Surrogate-model predictions

surrogate DFT-HSE06 run on monoclinic HfO2 in P21/c, Si_O–W_Hf complex finished: pair binding energy (isolated defects minus complex) for Si_O (q = -1) + W_Hf (q = +1) ⇌ (Si_O–W_Hf) (q = 0) = 2.4 eV
ML-DFT-HSE06 run on alpha-Al2O3 in R-3c, Cl_O–Ge_Al complex finished: pair binding energy (isolated defects minus complex) for Cl_O (q = +1) + Ge_Al (q = +1) ⇌ (Cl_O–Ge_Al) (q = +2) = -0.36 eV
ML-estimated DFT-HSE06 run on cubic Sc2O3, Se_O–N_i complex finished: pair binding energy (isolated defects minus complex) for Se_O (q = 0) + N_i (q = -1) ⇌ (Se_O–N_i) (q = -1) = 0.25 eV
ML-predicted DFT-HSE06 run on c-In2O3, Mo_In–Mo_In complex (remark: shallow levels aren't counted) finished: charge-state transition level (+5/+4) referenced to the VBM = 0.84 eV
estimated DFT-HSE06 run on 4H-SiC, K_i–Na_i complex (remark: shallow levels aren't counted) finished: charge-state transition level (+2/0) referenced to the VBM = 3.01 eV
estimated DFT-HSE06 run on ceria (CeO2) in Fm-3m, Mg_Ce–Fe_i complex (remark: shallow levels aren't counted) finished: charge-state transition level (+1/0) referenced to the VBM = 1.95 eV
estimated DFT-r2SCAN run on fcc Rh, phosphorus–vacancy pair moving on the rhodium sublattice finished: migration barrier = 1.37 eV
ML-estimated DFT-HSE06 run on hexagonal GeO2, Mg_Ge–Zn_Ge complex finished: pair binding energy (isolated defects minus complex) for Mg_Ge (q = 0) + Zn_Ge (q = -1) ⇌ (Mg_Ge–Zn_Ge) (q = -1) = 1.7 eV
estimated DFT-HSE06 run on InGaZnO4 in P2/m, Ba_Ga–N_O complex, an ordered alloy finished: pair binding energy (isolated defects minus complex) for Fermi energy at mid-gap = 0.53 eV
estimated DFT-HSE06 run on h-BN in P63/mmc, Sc on B's site next to interstitial Cl (remark: shallow levels aren't counted) finished: charge-state transition level (+1/−1) under the CBM = 2.3 eV
ML-estimated DFT-r2SCAN run on GaAs in F-43m, O migration by the interstitial mechanism, zinc-blende, charge 0 finished: migration barrier = 1.91 eV
ML-DFT-r2SCAN run on ordered zincblende In0.5Ga0.5As, migration of the iron interstitial, net charge 0 finished: migration barrier = 0.33 eV
ML-DFT-HSE06 run on wurtzite GaN, Mn_Ga–K_i complex (remark: shallow levels aren't counted) finished: charge-state transition level (+2/+1) referenced to the VBM = 0.41 eV
estimated DFT-HSE06 run on diamond (C), Ag_C–Sc_C complex finished: pair binding energy (isolated defects minus complex) for Fermi energy at the valence band edge = 6.04 eV
ML-estimated DFT-HSE06 run on low quartz (SiO2), As_O–Li_Si complex finished: pair binding energy (isolated defects minus complex) for As_O (q = +1) + Li_Si (q = 0) ⇌ (As_O–Li_Si) (q = +1) = 7.8 eV
ML-DFT-HSE06 run on β-Ga2O3 in C2/m, C_O–Se_O complex finished: pair binding energy (isolated defects minus complex) for C_O (q = -2) + Se_O (q = 0) ⇌ (C_O–Se_O) (q = -2) = 0.27 eV
ML-estimated DFT-HSE06 run on diamond cubic Si in Fd-3m, Bi on Si's site next to interstitial Mn (remark: shallow levels aren't counted) finished: charge-state transition level (+1/0) under the CBM = 0.31 eV
estimated DFT-HSE06 run on beta-Si3N4 in P63/m, Al on Si's site next to Sc on Si's site finished: pair binding energy (isolated defects minus complex) for Al_Si (q = 0) + Sc_Si (q = -1) ⇌ (Al_Si–Sc_Si) (q = -1) = 0.23 eV
surrogate DFT-HSE06 run on zincblende GaSb, O_Sb–Cu_i complex (remark: shallow levels aren't counted) finished: charge-state transition level (+2/0) referenced to the VBM = 0.06 eV
surrogate DFT-HSE06 run on HfZrO4 in Pc, Ca on Zr's site next to O on Zr's site, an ordered alloy finished: pair binding energy (isolated defects minus complex) for Ca_Zr (q = -2) + O_Zr (q = -1) ⇌ (Ca_Zr–O_Zr) (q = -3) = 0.39 eV
ML-DFT-HSE06 run on cubic Y2O3 in Ia-3, Cl on O's site next to Na on Y's site finished: pair binding energy (isolated defects minus complex) for Cl_O (q = +3) + Na_Y (q = 0) ⇌ (Cl_O–Na_Y) (q = +3) = 2.17 eV
estimated DFT-HSE06 run on monoclinic ZrO2, Li_Zr–W_Zr complex (remark: shallow levels aren't counted) finished: charge-state transition level (+2/+1) referenced to the VBM = 0.74 eV
estimated DFT-HSE06 run on ZrSiO4 in I41/amd, Ga on Si's site next to a vacancy of Zr (remark: shallow levels aren't counted) finished: charge-state transition level (−4/−5) referenced to the VBM = 2.67 eV
ML-predicted DFT-r2SCAN run on zincblende CdTe, tin–vacancy pair moving on the cadmium sublattice, doubly negative finished: migration barrier = 1.61 eV